orthorhombic CoBi3O7 [Ama2, no. 40], substitutional carbon on the bismuth site (C_Bi) by ML-r²SCAN with HSE06 band edges (remark: further charges may be stable) => ε(0/-1) − E_v 1.04 eV
CaV6W4O28 [C2/m], Mn on V's site by ML-r²SCAN with HSE06 band edges (remark: further charges may be stable) => ε(0/-1) − E_v 2.36 eV